Estimates, from a fitted model

Columns: ML-estimated Debye temperature [kelvin]; ML-estimated thermal conductivity κ [W/(m K)]; ML-estimated hardness [GPa]
CrCdO3 = 454, 3.26, 9.0
Re2Cr4Te8 = 172, 2.06, 2.52
Au12Zr = 159, 43.2, 1.93
EuOs1.96Pd0.04 = 215, 10.0, 4.94
InPd2Ca = 219, 53, 2.61
Zr3Sn2 (C2/m, No. 12) = 299, 8.3, 5.5
Cd2Te3Zn = 178, 2.50, 0.83
Gd0.75Y0.25Rh3 = 272, 17.5, 3.45